Estimates, from a fitted model

# ML-estimated work function [eV]; ML-estimated bulk modulus [gigapascals]; ML-estimated enthalpy of formation from the elements [eV/atom]; ML-estimated thermal conductivity λ [W/mK]
CoGe2 (cobalt digermanide) | 4.8 140 -0.14 33.5
TaSe | 4.6 80 -0.67 11.0
YS2 | 4.4 80 -2.00 2.88
TbGa6 | 4.0 70 -0.35 21.6
TaN2 | 4.8 350 -0.83 29.2
Ca0.7La0.3B6 | 2.6 170 -0.44 25.1
La0.72Sc0.28B6 | 3.0 180 -0.53 85
OBr | 5.5 9 -0.07 2.15
Ga0.15Au0.85 | 4.9 140 -0.05 44.9
Ta5C6 | 4.2 330 -0.69 37.5
AlSe (aluminum monoselenide) | 5.4 30 -0.98 14.3
Fe0.96Co0.04 | 4.6 160 0.01 64
Tb0.9Y0.1 | 3.0 39 -0.08 6.9
Pr0.92Nd0.08 | 3.0 30 -0.07 8.0
Ti3Te4 | 4.5 54 -0.85 1.54
MnCa2Se3 | 3.9 51 -1.77 2.30
Ni6Ca | 4.1 140 -0.14 44.8
ZnPdO2 | 5.3 150 -1.16 13.1
Fe2NaP2 (I4/mmm, #139) | 2.5 63 -0.56 8.1
CH6NTeV3 | 4.5 48 -0.32 3.89
La0.8Pr0.2B6.2 | 2.6 170 -0.52 83
TeBSe2As | 5.0 19 -0.11 1.46
SiH6CI3N | 4.7 10 -0.37 1.21
Cs2SeBr6 (cesium hexabromoselenate) | 5.1 14 -1.08 0.498
CH6NSnGd3 | 3.8 64 -0.68 2.42
Tb0.9Sm0.1 | 2.9 40 -0.06 6.3
LaAg0.12Ni0.88Sb2 | 4.1 78 -0.82 10.7
CrPSe4 | 4.9 29 -0.40 3.29
TlBi0.93Sb0.07Te2 | 4.8 34 -0.25 0.88
Zn6Ge3Cl4O23 | 5.8 46 -0.99 1.73
Yb0.4La0.6 (Fm-3m, #225) | 2.8 21 -0.06 7.2
PrGe2.348Sn3.522 (Pm-3m) | 4.1 60 -0.36 19.9